# ML estimates for known or invented materials

With an ML model of a dielectric-dependent hybrid + spin-orbit coupling, we obtain for the junction between BaTiO₃ and LaScO₃, strained to SrTiO₃ (001) (remark: this method failed a lab check) a band offset VBM(first layer) − VBM(second layer) of 0.22 eV. With ML-r2SCAN, we obtain for ZrCrMn [#189] a compression modulus of 85 GPa. Calculations on amorphous Y0.8Nb0.2O1.7 on monolayer MoS2 with ML-r²SCAN with hybrid band edges (remark: a learned potential made the glass; this method failed a lab check) yield a conduction band offset (insulator minus the semiconductor) of 2.91 eV. Calculations on a single Ta ↔ Si site swap in TaSi₃ [#225] (charge: 0) with ML-r2SCAN yield a site-exchange energy for two neighboring atoms of 3.06 eV. With an ML model of the study of a defect (r²SCAN+rVV10, against HSE06's band edges), we obtain for interstitial H in Ge2CF6 [Immm] (remark: further charges may be stable) a defect formation enthalpy at mid-gap EF under the growth conditions most favourable to the defect of 1.31 eV. Calculations on CsRbZnSe2O6 [P-1] with ML-r2SCAN yield a formation energy per atom of -1.45 eV/atom. With ML-r2SCAN, we obtain for Ti₄C₂BiS [#187] an estimated E_gap of 0.00 eV. With ML-r²SCAN+rVV10, we obtain for the (100) surface of Ca3P14 [P21/c] an ionization potential of 4.97 eV. With ML-r2SCAN, we obtain for a TaRu/c-BN(001) Schottky contact a specific interface energy γi of 3.38 J/m². Calculations on a-AsSbSe (atomic ratio As:Sb:Se = 9:30:61) with ML-r²SCAN+D3 (remark: a learned potential made the glass) yield a formation energy E_f of -0.14 eV/atom. Calculations on tricalcium silicate [#140] with ML-r2SCAN yield an ion-clamped dielectric constant (r²SCAN) of 3.22. Calculations on CsSb₂Se₄ [#2] with ML-r²SCAN+rVV10 yield a formation energy per atom of -0.59 eV/atom. Calculations on an YCu₂/GaAs(001) Schottky contact with ML-r2SCAN yield a specific interface energy γi of -0.92 J/m². Calculations on crystalline AuMo on amorphous Al2O3 with ML-r2SCAN (remark: a learned potential made the glass) yield a work of separation with slabs frozen at the interface geometry of 1.52 J/m². Calculations on Ir on 3C-SiC(001) with ML-r2SCAN yield a specific interface energy γi of 1.08 J/m². Calculations on ML WSi₂N₄ contacted by 1T-TaSe₂ with ML-r²SCAN+rVV10 with HSE06 band edges (remark: this method failed a lab check) yield an n-type Schottky barrier of 2.01 eV. With ML-r2SCAN, we obtain for Ag₂GaBSe₄ [#82] (remark: without LO-TO splitting) a highest optical phonon frequency at Γ of 524 cm⁻¹. Calculations on Cl on S's site in Ga5As3S3 [Pmm2] (in the growth that favours it most) with ML-r²SCAN with HSE06 band edges (remark: further charges may be stable) yield a midgap formation energy of 0.42 eV. With ML-r2SCAN, we obtain for amorphous As53Mg40Ti7 oxynitride with 20% N (remark: a learned potential made the glass) a formation energy E_f of -2.06 eV/atom. With ML-r2SCAN, we obtain for the (1 5 0) surface of Ti₃O₂ [#71] a surface energy γ of 1.68 J/m². Calculations on amorphous Hf65Zr20Si15 oxide with ML-r²SCAN+rVV10 (remark: a learned potential made the glass) yield a density of 7.62 g cm⁻³. Calculations on the monoclinic ScNbO₄(110)/cubic Rb₂TeCl₆(110) interface with ML-r²SCAN+rVV10 with HSE06 band edges yield a band offset VBM(film) − VBM(substrate) of -0.86 eV. With ML-r²SCAN+U and HSE06, we obtain for BaCa(SeO₄)₂ [#148] a low-frequency dielectric constant of 9.2. Calculations on Sc₂LuGa₄AlO₁₂ [#73] with ML-r2SCAN yield a formation energy per atom of -2.92 eV/atom.